A fitted model's guesses for possibly hypothetical materials (not first-principles results).

| crystal | symmetry | method | remark | result |
|---|---|---|---|---|
| rhombohedral B₁₃C₂ (0001) deposited on rhombohedral aluminum fluoride (112̄0) | - | ML-r2SCAN+rVV10 | this method failed a lab check | interface separation energy 0.99 J m⁻² |
| body-centered tetragonal indium (101) deposited on cubic perovskite cesium zinc trifluoride (110) | - | ML-r2SCAN+rVV10 | this method failed a lab check | interface separation energy 0.37 J m⁻² |
| TiAs₂ (titanium diarsenide) | Fmmm, orthorhombic | ML-r2SCAN | - | predicted band gap 0.00 eV |
| NaRa2ReO6 | Fm-3m | ML-r2SCAN | - | valence-band hole effective mass 3.7 m_e |